Estimated by a model fitted to DFT

ML-estimated r²SCAN+rVV10 predicts that a tetragonal CdAs2(100)/monoclinic GaTe(20-1) junction has an ideal work of separation (W_sep) of 0.32 J/m².
ML-estimated r²SCAN+rVV10 predicts that a cubic CaF2(110)/tetragonal ZnGeP2(110) junction has an ideal work of separation (W_sep) of 0.75 J/m².
ML-estimated r²SCAN+rVV10 predicts that P6/mmm YGa2(0001) on P-1 CaGe2O5(10-1) (remark: this method failed a lab check: work of separation) has an ideal work of separation (W_sep) of 3.26 J/m².
ML-estimated r²SCAN+rVV10 predicts that P63/mmc Mg(0001) on R-3m Bi2Te3(0001) (remark: this method failed a lab check: work of separation) has an ideal work of separation (W_sep) of 0.57 J/m².
ML-estimated r²SCAN+rVV10 predicts that a hexagonal Mo2GaC(0001)/tetragonal CuMnAs(001) junction has an ideal work of separation (W_sep) of 4.41 J/m².
ML-estimated r²SCAN+rVV10 gives a tetragonal PdHg(101)/tetragonal AgAlS2(101) junction (remark: this method failed a lab check: work of separation) an ideal work of separation (W_sep) of 1.01 J/m².
ML-estimated r²SCAN+rVV10 gives R-3m Y2C(10-14) on Pbca ZnAs(010) (remark: this method failed a lab check: work of separation) an ideal work of separation (W_sep) of 1.98 J/m².
ML-estimated r²SCAN+rVV10 predicts that Pm-3m ScRh3(100) on I41/a SrWO4(001) (remark: this method failed a lab check: work of separation) has an ideal work of separation (W_sep) of 1.45 J/m².
ML-estimated r²SCAN+rVV10 gives a tetragonal Y2BiO2(001)/rhombohedral LiRhO2(10-14) junction (remark: this method failed a lab check: work of separation) an ideal work of separation (W_sep) of 3.29 J/m².
ML-estimated r²SCAN+rVV10 gives a hexagonal SrAg5(10-10)/SiO2(110) [I-42d] junction (remark: this method failed a lab check: work of separation) an ideal work of separation (W_sep) of 2.07 J/m².
ML-estimated r²SCAN+rVV10 predicts that a hexagonal BaAg5(11-21)/hexagonal ZnO(10-10) junction (remark: this method failed a lab check: work of separation) has an ideal work of separation (W_sep) of 1.4 J/m².
ML-estimated r²SCAN+rVV10 predicts that a cubic NbRh3(100)/orthorhombic NiB(111) junction has an ideal work of separation (W_sep) of 4.69 J/m².
ML-estimated r²SCAN+rVV10 predicts that La(111) on AlF3(10−10) (rhombohedral trifluoride structure) (remark: this method failed a lab check: a work of adhesion's change between two substrates) has a separation work of 1.45 J/m².
ML-estimated r²SCAN+rVV10 gives a cubic FeSi(110)/monoclinic Ga4GeO8(001) junction an ideal work of separation (W_sep) of 2.07 J/m².
ML-estimated r²SCAN+rVV10 predicts that a tetragonal TaRu(101)/trigonal CdAs2O6(10-11) junction (remark: this method failed a lab check: work of separation) has an ideal work of separation (W_sep) of 3.37 J/m².
ML-estimated r²SCAN+rVV10 predicts that a cubic Al(100)/hexagonal SrPd5(10-10) junction has an ideal work of separation (W_sep) of 4.09 J/m².
ML-estimated r²SCAN+rVV10 predicts that an orthorhombic Sb2Se3(101)/orthorhombic Sr2Nb2O7(010) junction has an ideal work of separation (W_sep) of 0.22 J/m².
ML-estimated r²SCAN+rVV10 gives a tetragonal TiH2(112)/orthorhombic YGe3(010) junction an ideal work of separation (W_sep) of 2.32 J/m².
ML-estimated r²SCAN+rVV10 predicts that a hexagonal Si3N4(0001)/cubic CdF2(111) junction has an ideal work of separation (W_sep) of 2.68 J/m².
ML-estimated r²SCAN+rVV10 gives a monoclinic ZrS3(001)/cubic BN(110) junction an ideal work of separation (W_sep) of 0.41 J/m².
ML-estimated r²SCAN+rVV10 gives Fm-3m Yb(100) on I41/amd Sn(100) an ideal work of separation (W_sep) of 1.85 J/m².
ML-estimated r²SCAN+rVV10 predicts that a monoclinic Nb2Se(001)/cubic V3Sn(100) junction has an ideal work of separation (W_sep) of 1.93 J/m².
ML-estimated r²SCAN+rVV10 predicts that a triclinic CaGe2O5(010)/hexagonal WS2(0001) junction has an ideal work of separation (W_sep) of 0.27 J/m².
ML-estimated r²SCAN+rVV10 gives a CuAu(101) coating on C49-type TiSi2(001) (remark: this method has passed no lab check, and failed one on pairs that react) a separation work of 2.65 J/m².
ML-estimated r²SCAN+rVV10 predicts that a hexagonal Ru(0001)/cubic BeS(111)B junction (remark: this method failed a lab check: work of separation) has an ideal work of separation (W_sep) of 1.45 J/m².
ML-estimated r²SCAN+rVV10 predicts that a cubic RuAl(100)/cubic CaSe(100) junction (remark: this method failed a lab check: work of separation) has an ideal work of separation (W_sep) of 1.97 J/m².
ML-estimated r²SCAN+rVV10 predicts that a hexagonal Re(0001)/cubic TaIr3(100) junction has an ideal work of separation (W_sep) of 5.88 J/m².
ML-estimated r²SCAN+rVV10 predicts that a tetragonal In(101)/tetragonal Ti5Se4(110) junction has an ideal work of separation (W_sep) of 0.91 J/m².
ML-estimated r²SCAN+rVV10 predicts that a hexagonal FeSn(10-10)/cubic PrCd(100) junction has an ideal work of separation (W_sep) of 2.74 J/m².
ML-estimated r²SCAN+rVV10 gives an orthorhombic TiGe2(010)/cubic Ag(111) junction an ideal work of separation (W_sep) of 1.96 J/m².
ML-estimated r²SCAN+rVV10 predicts that a cubic Fe3O4(110)/cubic MgRh2O4(110) junction (remark: this method failed a lab check: work of separation) has an ideal work of separation (W_sep) of 2.7 J/m².
ML-estimated r²SCAN+rVV10 predicts that a tetragonal RuO2(101)/trigonal SrMg2As2(10-11) junction (remark: this method failed a lab check: work of separation) has an ideal work of separation (W_sep) of 1.24 J/m².